{"compound": "orthorhombic ordered BaTe0.5Se2.5", "space_group": "Cmm2, no. 35", "method": "ML-r²SCAN", "volume [Å³/atom]": 31.5}